# Estimates from a network trained on simulations for real and hypothetical materials (not calculations)

Calculations on Ru2Pt4CuAu [P4mm] with ML-r2SCAN yield a predicted Eg of 0.00 eV.
Calculations on CsNaLa2Cl8 [R-3] with ML-r2SCAN+rVV10 yield a predicted Eg of 4.83 eV.
Calculations on ScCr4SiBPt [P-42m] with ML-r2SCAN yield a predicted Eg of 0.00 eV.
Calculations on Ca3Ga3In8 [P42/nmc] with ML-r2SCAN yield a predicted Eg of 0.00 eV.
Calculations on CrTi(GdO3)2 [R-3] with ML-r2SCAN+U yield a predicted Eg of 1.13 eV.
Calculations on Tb4CO3 [P2/c] with ML-r2SCAN (remark: 4f levels left out) yield a predicted Eg of 0.00 eV.
With ML-r2SCAN+rVV10, we obtain for Ca2GeSe3 [P3m1] a predicted Eg of 1.70 eV.
Calculations on Dy2HfP2 [Pbam] with ML-r2SCAN (remark: 4f levels left out) yield a predicted Eg of 0.00 eV.
With ML-r2SCAN+U, we obtain for NaLiZn2As2O8 [Ama2] a predicted Eg of 3.59 eV.
Calculations on GaMnO4 [P2/c] with ML-r2SCAN+U yield a predicted Eg of 0.00 eV.
Calculations on KNdRh3PtAg4 [Pm] with ML-r2SCAN+rVV10 (remark: 4f levels left out) yield a predicted Eg of 0.00 eV.
With ML-r2SCAN, we obtain for TiFe6Si5Ge [P-6m2] a predicted Eg of 0.00 eV.
With ML-r2SCAN+rVV10, we obtain for BeAlO2(OH) [R3m] a predicted Eg of 6.96 eV.
With ML-r2SCAN, we obtain for Zr2Ag3Au2 [Cmmm] a predicted Eg of 0.00 eV.
With ML-r2SCAN, we obtain for GaPC3 [Amm2] a predicted Eg of 0.05 eV.
Calculations on SrZn2GaPd [Pm] with ML-r2SCAN yield a predicted Eg of 0.00 eV.
Calculations on UFe6Ga6 [Immm] with ML-r2SCAN yield a predicted Eg of 0.00 eV.
With ML-r2SCAN+rVV10, we obtain for HfTiS4 [P-1] a predicted Eg of 0.89 eV.
Calculations on Ta33Zn7 [P2_1/m] with ML-r2SCAN yield a predicted Eg of 0.00 eV.
With ML-r2SCAN, we obtain for CaRu2H6 [Pnma] a predicted Eg of 0.81 eV.
Calculations on Ba4Mo3WN10 [P-6m2] with ML-r2SCAN+rVV10 yield a predicted Eg of 0.00 eV.
With ML-r2SCAN, we obtain for InReN2 [I-42d] a predicted Eg of 0.00 eV.
With ML-r2SCAN, we obtain for TaZn8N7 [P6_3/mmc] a predicted Eg of 0.57 eV.
Calculations on Sr4CaMgZr5Ga2O19 [P1] with ML-r2SCAN yield a predicted Eg of 4.54 eV.